SnTh3CaAs6 (space group P-4m2, No. 115) by ML-r2SCAN+rVV10 -> mean linear CTE at 300 K 11.3 10⁻⁶/K